monoclinic ZnSbO3F (Cm); ML-r2SCAN; effective mass of electrons 0.31 m_e